Properties predicted by machine learning for known or invented materials (not simulated directly).

When intermetallic Ca<sub>7</sub>Mg<sub>24</sub>TiZn<sub>4</sub> [Pmmm, #47] is calculated with ML-DFT (r2SCAN), the plasma frequency is 3.08 eV.

We ran ML-DFT (r2SCAN) on intermetallic Zr<sub>4</sub>CoPd [P4/mcc, #124] and found that its plasma frequency is 2.42 eV.

We ran ML-DFT (r2SCAN) on intermetallic LaTi<sub>5</sub>Mn<sub>6</sub> [Immm, #71] and found that its plasma frequency is 3.48 eV.

We ran ML-DFT (r2SCAN) on HfSc5MnPtRh6 [R-3m] and found that its plasma frequency is 4.20 eV.

We ran ML-DFT (r2SCAN) on intermetallic LaCu [P-3m1, #164] and found that its plasma frequency is 3.38 eV.

We ran ML-DFT (r2SCAN) on Sc6AlBP11Ru12 [Pmmm] and found that its plasma frequency is 2.70 eV.

When MgZr2Si [P4/mmm] is calculated with ML-DFT (r2SCAN), the plasma frequency is 4.07 eV.

When intermetallic Sr<sub>2</sub>Mg<sub>6</sub>PtAu<sub>2</sub> [P-62m, #189] is calculated with ML-DFT (r2SCAN), the plasma frequency is 4.54 eV.

We ran ML-DFT (r2SCAN) on NbCo3Pd6Rh12 [I4/mmm] and found that its plasma frequency is 4.41 eV.

When Y<sub>8</sub>PTe<sub>3</sub>Se<sub>3</sub> [R-3m, #166] is calculated with ML-DFT (r2SCAN), the plasma frequency is 2.32 eV.

When intermetallic CaMgAg<sub>2</sub>Al<sub>2</sub> [P-3m1, #164] is calculated with ML-DFT (r2SCAN), the plasma frequency is 5.85 eV.

We ran ML-DFT (r2SCAN) on Ho<sub>2</sub>SbS<sub>5</sub> [Cmmm, #65] and found that its plasma frequency is 2.56 eV.

When Ge<sub>3</sub>PdPb<sub>3</sub>S [C2/m, #12] is calculated with ML-r2SCAN+rVV10, the plasma frequency is 3.17 eV.

We ran ML-DFT (r2SCAN) on nickel silicide (Ni<sub>2</sub>Si) [P6<sub>3</sub>/mmc, #194] and found that its plasma frequency is 5.55 eV.

We ran ML-DFT (r2SCAN) on yttrium bismuth arsenide (Y<sub>5</sub>Bi<sub>2</sub>As<sub>2</sub>) [Cmce, #64] and found that its plasma frequency is 1.68 eV.

When Y6Si6Pd7 [P4/mmm] is calculated with ML-DFT (r2SCAN), the plasma frequency is 2.99 eV.